Surrogate-model predictions

SiC (F-43m), Fe migration by the interstitial mechanism, 3C, charge +3; ML-estimated HSE06; diffusion barrier 2.95 eV
wurtzite ZnO, Ti atom at an interstitial site in charge state +4; ML-HSE06; migration barrier 1.48 eV
monoclinic HfO2, +2 state of Pd in interstitial configuration; ML-r2SCAN; migration barrier 3.72 eV
GeO2 (P42/mnm), interstitial Bi diffusion, rutile, charge +1; surrogate HSE06; migration barrier 0.98 eV